Estimated by a model fitted to DFT

compound & functional & remark & work of separation [J/m2] \\
\hline
Ir(111) bonded to V$_{2}$C(111) (ζ-Fe2N type) & ML-estimated r²SCAN+rVV10 & this method has passed no lab check, and failed one on pairs that react & 4.7 \\